compound & theory & remark & electron barrier height [eV] \\
\hline
amorphous Nb0.7Si0.3O1.71N0.43 on Si & ML-r²SCAN with hybrid band edges & a learned potential made the glass; this method failed a lab check & 0.19 \\